Machine-learning estimates, not calculations

Formula & Space group & System & Theory & Remark & Result \\
\hline
2H-MoS$_{2}$ & - & germanium–molybdenum complex (Ge$_{\mathrm{Mo}}$–Mo$_{\mathrm{S}}$) & estimated HSE06 & shallow levels aren't counted & (−1/0) level relative to the valence band maximum 0.85 eV \\
wurtzite AlN & - & silicon–yttrium complex (Si$_{\mathrm{N}}$–Y$_{\mathrm{Al}}$) & estimated HSE06 & shallow levels aren't counted & (0/+1) level relative to the valence band maximum 2.28 eV \\
wurtzite GaN & P63mc & S on N's site next to a vacancy of Ga & estimated HSE06 & shallow levels aren't counted & (−1/0) level relative to the valence band maximum 1.5 eV \\
β-Si3N4 & P63/m & Ge on Si's site next to Y on Si's site & estimated HSE06 & shallow levels aren't counted & (−3/−1) level relative to the valence band maximum 5.01 eV \\
monoclinic ZrO$_{2}$ & P2$_{1}$/c, #14 & lanthanum–chromium complex (La$_{\mathrm{Zr}}$–Cr$_{\mathrm{i}}$) & ML-predicted HSE06 & shallow levels aren't counted & (0/+1) level relative to the valence band maximum 2.93 eV \\
diamond cubic Si & - & gold–palladium complex (Au$_{\mathrm{Si}}$–Pd$_{\mathrm{Si}}$) & estimated HSE06 & shallow levels aren't counted & (0/+1) level relative to the valence band maximum 0.33 eV \\
cubic Y$_{2}$O$_{3}$ & - & calcium–indium complex (Ca$_{\mathrm{Y}}$–In$_{\mathrm{Y}}$) & surrogate HSE06 & shallow levels aren't counted & (0/+1) level relative to the valence band maximum 0.52 eV \\
h-BN & - & silver–potassium complex (Ag$_{\mathrm{B}}$–K$_{\mathrm{B}}$) & ML-predicted HSE06 & shallow levels aren't counted & (−1/0) level relative to the valence band maximum 2.41 eV \\